Estimated by a model fitted to DFT

{"formula": "P63/mmc Pr(0001) on P3121 GeO2(10-10)", "xc": "ML-predicted r2SCAN+rVV10", "remark": "this method failed a lab check: work of separation", "ideal work of separation [J/m2]": 3.56}
{"formula": "tetragonal V₈N (100)/orthorhombic Ag₂SeO₄ (011) stack", "xc": "ML-predicted r2SCAN+rVV10", "remark": "this method failed a lab check: work of separation", "ideal work of separation [J/m2]": 4.63}
{"formula": "cubic NbC (100)/rhombohedral NaHoS₂ (101̄1) stack", "xc": "ML-predicted r2SCAN+rVV10", "remark": "this method failed a lab check: work of separation", "ideal work of separation [J/m2]": 0.6}
{"formula": "P63/mmc Mg(10-11) on Pm-3m Ti3AlN(110)", "xc": "ML-predicted r2SCAN+rVV10", "ideal work of separation [J/m2]": 2.43}
{"formula": "rhombohedral MoS₂ (0001)/cubic PbTiO₃ (110) stack", "xc": "ML-predicted r2SCAN+rVV10", "ideal work of separation [J/m2]": 0.34}
{"formula": "B20 PdGa (110)/trigonal SiTe₂ (0001) stack", "xc": "ML-predicted r2SCAN+rVV10", "ideal work of separation [J/m2]": 1.23}
{"formula": "cubic SrHg (100)/orthorhombic Sb₂S₃ (100) stack", "xc": "ML-predicted r2SCAN+rVV10", "remark": "this method failed a lab check: work of separation", "ideal work of separation [J/m2]": 1.85}
{"formula": "scheelite-structured CaMoO₄ (112)/Zr (0001) interface", "xc": "ML-predicted r2SCAN+rVV10", "remark": "this method failed a lab check: a work of adhesion's change between two substrates", "ideal work of separation [J/m2]": 2.7}
{"formula": "rhombohedral Pt₃Te₄ (0001)/orthorhombic Nb₂B₃ (010) stack", "xc": "ML-predicted r2SCAN+rVV10", "ideal work of separation [J/m2]": 2.3}
{"formula": "bcc Ta (100)/cubic KCl (100) stack", "xc": "ML-predicted r2SCAN+rVV10", "remark": "this method failed a lab check: work of separation", "ideal work of separation [J/m2]": 0.43}
{"formula": "hexagonal Ho (101̄0)/monoclinic CoGe (001) stack", "xc": "ML-predicted r2SCAN+rVV10", "ideal work of separation [J/m2]": 4.13}
{"formula": "P63/mmc Nb2GaC(0001) on Fm-3m ScS(100)", "xc": "ML-predicted r2SCAN+rVV10", "ideal work of separation [J/m2]": 2.51}
{"formula": "tetragonal FePd (001)/rhombohedral NaRhO₂ (0001) stack", "xc": "ML-predicted r2SCAN+rVV10", "remark": "this method failed a lab check: work of separation", "ideal work of separation [J/m2]": 1.02}
{"formula": "cubic LaSb (100)/cubic Na₂Se (110) stack", "xc": "ML-predicted r2SCAN+rVV10", "remark": "this method failed a lab check: work of separation", "ideal work of separation [J/m2]": 0.75}
{"formula": "delafossite PtCoO₂ (112̄0)/bcc Na (110) stack", "xc": "ML-predicted r2SCAN+rVV10", "ideal work of separation [J/m2]": 1.65}
{"formula": "orthorhombic Y₃Ge₅ (010)/β-NaN₃ (011̄2) stack", "xc": "ML-predicted r2SCAN+rVV10", "remark": "this method failed a lab check: work of separation", "ideal work of separation [J/m2]": 0.61}
{"formula": "rhombohedral Bi (011̄5)/β-Mo₂N (101) stack", "xc": "ML-predicted r2SCAN+rVV10", "ideal work of separation [J/m2]": 2.59}
{"formula": "hexagonal VB₂ (101̄1)/cubic SrS (100) stack", "xc": "ML-predicted r2SCAN+rVV10", "remark": "this method failed a lab check: work of separation", "ideal work of separation [J/m2]": 0.62}
{"formula": "hexagonal Ti₂GaC (0001)/cubic PbTe (110) stack", "xc": "ML-predicted r2SCAN+rVV10", "remark": "this method failed a lab check: work of separation", "ideal work of separation [J/m2]": 2.15}
{"formula": "bcc W (110)/CsCl-type TbZn (100) stack", "xc": "ML-predicted r2SCAN+rVV10", "ideal work of separation [J/m2]": 3.75}
{"formula": "orthorhombic HfTe₅ (010)/1T-PdTe₂ (0001) stack", "xc": "ML-predicted r2SCAN+rVV10", "ideal work of separation [J/m2]": 0.3}
{"formula": "SiO₂ (111) (α-cristobalite type)/Sr (001) interface", "xc": "ML-predicted r2SCAN+rVV10", "remark": "this method failed a lab check: a work of adhesion's change between two substrates", "ideal work of separation [J/m2]": 1.43}
{"formula": "tetragonal LaOF (100)/tetragonal CuInSe₂ (110) stack", "xc": "ML-predicted r2SCAN+rVV10", "ideal work of separation [J/m2]": 1.13}
{"formula": "P63/mmc Tc(0001) on Fm-3m Au(111)", "xc": "ML-predicted r2SCAN+rVV10", "ideal work of separation [J/m2]": 3.38}
{"formula": "hexagonal Cd (0001)/fcc Al (100) stack", "xc": "ML-predicted r2SCAN+rVV10", "ideal work of separation [J/m2]": 1.2}
{"formula": "hcp Tl (101̄0)/rhombohedral ZnCO₃ (101̄4) stack", "xc": "ML-predicted r2SCAN+rVV10", "remark": "this method failed a lab check: work of separation", "ideal work of separation [J/m2]": 0.48}
{"formula": "C2/m Ni3Sn4(001) on I-42d AgGaS2(101)", "xc": "ML-predicted r2SCAN+rVV10", "remark": "this method failed a lab check: work of separation", "ideal work of separation [J/m2]": 1.08}
{"formula": "hexagonal NiSb (101̄1)/rhombohedral Y₂C (0001) stack", "xc": "ML-predicted r2SCAN+rVV10", "ideal work of separation [J/m2]": 2.67}
{"formula": "hexagonal V₂AlC (0001)/cubic Nb₃Ge (111) stack", "xc": "ML-predicted r2SCAN+rVV10", "ideal work of separation [J/m2]": 4.28}
{"formula": "R-3m HgIn(10-14) on R-3m Ca2AsI(0001)", "xc": "ML-predicted r2SCAN+rVV10", "remark": "this method failed a lab check: work of separation", "ideal work of separation [J/m2]": 0.53}
{"formula": "Fm-3m BaF2(111) on P63mc ZnS(10-10)", "xc": "ML-predicted r2SCAN+rVV10", "ideal work of separation [J/m2]": 0.45}
{"formula": "cubic LaS (100)/WC-type MoP (101̄1) stack", "xc": "ML-predicted r2SCAN+rVV10", "ideal work of separation [J/m2]": 2.45}